Throughout this document, values are a machine-learned model's estimates of what the named functional would produce, not calculations or measurements. Some random noise has been added.

Within surrogate r2SCAN, the segregation energy (best interface site versus semiconductor bulk, negative values favour pile-up) for a substitutional In atom at the Si(100) face beneath a layer of NbS (remark: an idealized interface) comes to -2.52 eV.
Turning to Al on Zr's site next to interstitial Fe in monoclinic ZrO2 (P21/c), the surrogate HSE06 binding energy (positive if they attract) (between neutral defects) amounts to 5.2 eV.
In surrogate HSE06, the binding energy E_b for neutral pair from neutral constituents (> 0 is attractive) associated with N on Si's site next to Te on Si's site in diamond cubic Si (Fd-3m) is about 2.8 eV.
Next is a Mg–Zn defect pair (MgGe–ZnGe) in α-Ge, where surrogate HSE06 puts the E_bind (positive = bound) for neutral defects at 1.1 eV.
According to surrogate r2SCAN, the best-site segregation energy (interface minus semiconductor interior) for interstitial O at the plane of contact between Zn and Si(100) (remark: an idealized interface) equals -0.17 eV.
